# Estimates from a network trained on simulations (not simulated directly)

RbTmBeAs₄O₁₈ (space group P1) / ML-r2SCAN / formation energy from the elements: -1.43 eV atom⁻¹
Tl(0001)/W₂C(111) / ML-r²SCAN+rVV10 (remark: this method failed a lab check) / W_sep: 1.88 J/m^2
Bi(0001) on LaAlO3(10−14) (rhombohedral perovskite structure) / ML-r²SCAN+rVV10 (remark: this method failed a lab check) / W_sep: 0.39 J/m^2
ZnP₂ (space group P4₃2₁2), point defect Te_P, at the allowed chemical potentials that minimize its formation energy / ML-r²SCAN with HSE06 band edges (remark: further charges may be stable) / defect formation energy with EF halfway between the VBM and CBM: 1.31 eV
SiB₃ (space group Imma), point defect Gaᵢ / an ML model of the study of a defect (r²SCAN, against HSE06's band edges) (remark: further charges may be stable) / E_form (mid-gap Fermi level, growth conditions favoring the defect): 2.39 eV
Ir(001) on WO3(010) (monoclinic tungsten trioxide structure) / ML-r²SCAN+rVV10 with HSE06 band edges / electron injection barrier: 0.05 eV
HfZrCu₂ (space group P4mm), (1 0 1) surface plane / ML-r2SCAN / surface energy per unit area: 2.05 J/m^2
Ni2Si on AlGaN2(0001) / ML-r²SCAN with HSE06 band edges (remark: this method failed a lab check) / electron injection barrier: 1.95 eV
LiC₂S₂O₆F₆ (space group P1̄) / ML-r²SCAN+rVV10 (remark: without LO-TO splitting) / highest phonon wavenumber at q = 0 (without LO–TO splitting): 1286 cm-1
In₀.₁₈₇₅Al₀.₈₁₂₅As/Al₀.₆₂₅Ga₀.₃₇₅As₀.₈₇₅P₀.₁₂₅ heterojunction, strained to AlP₀.₇₅Sb₀.₂₅ (001) / ML-HSE06+SOC (remark: this method failed a lab check) / CBM of Al₀.₆₂₅Ga₀.₃₇₅As₀.₈₇₅P₀.₁₂₅ relative to In₀.₁₈₇₅Al₀.₈₁₂₅As: 0.11 eV
In solute in Mo at 900 K / ML-r2SCAN / free energy of solute segregation to grain boundaries: -0.89 eV
Si₃W in contact with HfO₂ / ML-r2SCAN (remark: a learned potential made the glass; this method failed a lab check) / effective gate work function φm,eff: 3.85 eV
FeBiBeO₄ (space group Imma) / ML-HSE06 / estimated E_gap: 2.37 eV
Ba2Ca2Zn2Sb3P (space group P2/m), (100) surface, from the bulk band edges / ML-r²SCAN+rVV10 / IP: 3.34 eV
Zr₃Co₂Cu₄Si₄ (space group I4/mmm) / ML-r2SCAN / resistivity ρ at 300 K: 29.6 micro-ohm cm
Ba₄SbI₅ (space group Immm), (0 1 1) surface plane / ML-r2SCAN / IP: 4.26 eV
FePdPt2 (space group R3m) / ML-r²SCAN, quasi-harmonic to first order / mean linear thermal expansion coefficient at 300 K from r2SCAN: 11.2 ppm/K
Pt₃Ag₇ (space group C2/m) / ML-r2SCAN / modulus of rigidity: 42.7 GPa
LaAl₀.₇₅Sc₀.₂₅O₃/AgTa₀.₅Sb₀.₅O₃ heterojunction, strained to SrTiO₃ (001) / an ML model of a dielectric-dependent hybrid+SOC (remark: this method failed a lab check) / CBM of AgTa₀.₅Sb₀.₅O₃ relative to LaAl₀.₇₅Sc₀.₂₅O₃: -1.91 eV
amorphous Ge₄₀As₃₇S₂₃ / an ML model of a learned potential / ρ: 4.30 g/cm³
Be₂TeSe (space group I4̄2d), (1 0 0) surface plane, from the bulk band edges / ML-HSE06 / IP: 5.99 eV
BaPt₅Al₂ (space group Immm) / ML-r2SCAN / bulk elastic modulus: 134 GPa
monoclinic Al₂O₃(100) with a CuAu(101) overlayer / ML-r²SCAN+rVV10 with HSE06 band edges (remark: this method failed a lab check) / electron injection barrier: 2.89 eV
1L-SnO supported on HfTe₂ / ML-r²SCAN+rVV10 / rigid work of separation: 0.20 J/m^2
1L-PdS₂ supported on Pt(111) / ML-r²SCAN+rVV10 with HSE06 band edges (remark: this method failed a lab check) / electron injection barrier: 0.79 eV
MgV₂O₆ (space group C2/c) / an ML model of an optimally tuned hybrid with spin-orbit coupling / estimated E_gap: 5.45 eV
Mn3RhS6 (space group R-3) / ML-r2SCAN / modulus of rigidity: 34.4 GPa
1L-ZrSe₂ supported on MoSi₂(110) / ML-r²SCAN+rVV10 / rigid work of separation: 0.90 J/m^2
Pt₂CrGa (space group I4/mmm), (1 0 1) surface plane / an ML model of the study of adsorption in HSE06+D4 (starting from r²SCAN's structures) / ΔE_ads(OH) at the HSE06-D4 level: -0.69 eV
amorphous 81SiO₂·14.9Al₂O₃·4.2La₂O₃ / an ML model of a learned potential / ρ: 2.61 g/cm³
CrTiN2 (space group R-3m) / ML-r2SCAN / modulus of rigidity: 190 GPa
amorphous Mo₆₃Ni₂₀Hf₁₇ / ML-r2SCAN (remark: a learned potential made the glass) / ρ: 10.84 g/cm³